Calculated results with some random noise added

formula	case	theory	Eb (positive if bound) for C_O^+1 + Ca_Ga^-1 -> (C_O-Ca_Ga)^0 [eV]
monoclinic Ga2O3	C-Ca pair (C_O–Ca_Ga)	approximate HSE06	0.63